{"formula": "CsYbO2", "sg": "I41/amd", "case": "(1 1 2) face, from the bulk band edges", "xc": "ML-DFT (r2SCAN)", "ionization energy [eV]": 3.0}
{"formula": "MgMo3Te4", "sg": "P-1", "case": "(0 1 0) face, from the bulk band edges", "xc": "ML-DFT (r2SCAN)", "ionization energy [eV]": 4.7}